Machine-learning estimates, not calculations

estimated r2SCAN+rVV10 predicts that orthorhombic Cr3C2 (001)/cubic FeNi3 (110) has a work of separation of 5 J/m2. estimated r2SCAN+rVV10 gives monoclinic CuAl (001)/rhombohedral TlSbTe2 (01-12) (remark: this method failed a lab check: work of separation) a work of separation of 1.27 J/m2. estimated r2SCAN+rVV10 gives cubic RuSi (100)/cubic LiI (100) a work of separation of 0.69 J/m2. estimated r2SCAN+rVV10 gives cubic Ni3Si (110)/trigonal BaMg2Sb2 (0001) (remark: this method failed a lab check: work of separation) a work of separation of 2.36 J/m2. estimated r2SCAN+rVV10 predicts that hexagonal Ti (0001)/cubic Cs2PtCl6 (110) (remark: this method failed a lab check: work of separation) has a work of separation of 2.44 J/m2. estimated r2SCAN+rVV10 predicts that hexagonal MnAs (10-10)/cubic Rb3AuO (110) (remark: this method failed a lab check: work of separation) has a work of separation of 0.51 J/m2. estimated r2SCAN+rVV10 predicts that Pnma ZrPtGe(100) on I4/mcm Cr5B3(101) has a work of separation of 4.38 J/m2. estimated r2SCAN+rVV10 predicts that orthorhombic Ag2GeS3 (100)/monoclinic V2O5 (001) has a work of separation of 0.22 J/m2. estimated r2SCAN+rVV10 gives tetragonal Sr2ZnN2 (110)/tetragonal ZnSiAs2 (101) a work of separation of 0.87 J/m2. estimated r2SCAN+rVV10 predicts that orthorhombic Ti2Se (010)/cubic Co2MnSi (111) has a work of separation of 4.12 J/m2. estimated r2SCAN+rVV10 gives tetragonal Ir3Si (001)/cubic YMg (100) a work of separation of 4.73 J/m2. estimated r2SCAN+rVV10 predicts that tetragonal PrOI (001)/cubic BP (100) has a work of separation of 0.19 J/m2.